Rough figures, taken from calculations and perturbed at random.

Evaluating the ideal work of separation with unrelaxed surfaces for a-ZrO₂ covered by crystalline V, with 7 interfacial O atoms per nm² (remark: a learned potential made the glass) with approximate r2SCAN gives 2.1 J/m^2.
The energy to transfer the dopant from the Al₀.₂₅Ga₀.₇₅N interior to the interface obtained with approximate HSE06 for C replacing N at the interface between Al₀.₂₅Ga₀.₇₅N and the GaN(0001) substrate (incorporated dose: 2.85x10^14 at/cm2) is -0.32 eV.
Applied to diffusion of the F_{O}-V_{O} complex in BeO (P6₃mc, wurtzite, q=+1) (remark: At the highest saddle the closed shell isn't the lowest electronic state), approximate r2SCAN gives the energy at the top of the highest solute-atom jump as about 4.78 eV.
Next is the Hᵢ-Al_{Si} complex in ZrSiO₄ (I4₁/amd), where approximate HSE06 puts the E_bind for neutral pair from neutral constituents (energy released on pairing) at about 5.95 eV.
The approximate r2SCAN number for the E(d = 4.0 Å) − E(nearest pair) for q = +2 (lowest found) of the Ge_{Y}-F_{O} complex in bixbyite Y₂O₃ is about 0.5 eV.
[approximate HSE06] The (0/+1) thermodynamic transition level above the valence band edge for Nb on Zr's site next to a vacancy of O in monoclinic ZrO2 (P21/c) is 4.44 eV.
For Nb migration by the vacancy mechanism in Ti (P63/mmc, hcp, on Ti's site, paired with a vacancy of Ti), the approximate r2SCAN diffusivity activation energy E_A is 2.57 eV.
If approximate r2SCAN is used for substitutional Te on Ge or Si sites at the Si/Si₀.₇₅Ge₀.₂₅(001) heterointerface (incorporated dose: 0.83x10^14 at/cm2) (remark: the alloy is an ordered stand-in), the resulting energy to transfer the dopant from the Si₀.₇₅Ge₀.₂₅ interior to the interface is 0.1 eV.
For gallium diffusing interstitially in Al₂O₃ (R3̄c, corundum, q=+3), the 3D migration barrier expected from approximate r2SCAN is about 2.6 eV.
Q: What is the approximate HSE06 energy at the top of the highest solute-atom jump for diffusion of the Ta_{Ti}-V_{Ti} complex in TiO₂ (P4₂/mnm, rutile, q=-3)? A: 2.31 eV.
The value we adopt for the approximate HSE06 solute energy within Al₀.₂₅Ga₀.₇₅As referenced to that within GaAs of Se in place of As at the interface of Al0.25Ga0.75As on GaAs(001) (1.56×10¹⁴ per cm²) is about 0.0 eV.
The approximate r2SCAN functional places the energy of segregation per defect for the W Σ5(310) grain boundary with Cl at interstitial site 1 at -3.87 eV.
Checked the approximate HSE06 (-1/0) thermodynamic transition level below the conduction band edge for the Zr_{Al}-Zn_{Al} complex in wurtzite AlN (P6₃mc) and got 0.86 eV.
Going by approximate r2SCAN+rVV10 with HSE06 band edges, the p-type Schottky barrier for Cmce CoGe2(110) on P63mc ZnO(10-10) (remark: this method failed a lab check: a barrier's change between two metals on one substrate) should be about 2.62 eV.
The entry for tin replacing germanium or silicon at the interface between the Ge layer and the Si₀.₂₅Ge₀.₇₅(001) substrate (incorporated dose: 0.79x10^14 at/cm2) (remark: the alloy is an ordered stand-in) records the approximate r2SCAN band offset shift (Ge − Si₀.₂₅Ge₀.₇₅) as about 0.02 eV.
For La on Zr's site next to Mg on Zr's site in monoclinic ZrO2 (P21/c), we find the approximate HSE06 metastable (-3/-2) thermodynamic transition level above the valence band edge to be about 1.9 eV.
For reference, the approximate r2SCAN+rVV10 with HSE06 band edges hole barrier from Zn₂V₂O₇ into BaMg₂Sb₂ for a monoclinic Zn₂V₂O₇ (110)/trigonal BaMg₂Sb₂ (0001) heterostructure is about -3.17 eV.
The approximate r2SCAN functional places the three-dimensional diffusion barrier (upper limit) for lanthanum diffusing interstitially in GaN (P6₃mc, wurtzite, q=+3) (remark: In r2SCAN a form with the displaced host atom further from the guest, or the host further rearranged, lies up to 0.8 eV below the lowest compact form) at about 1.0 eV.
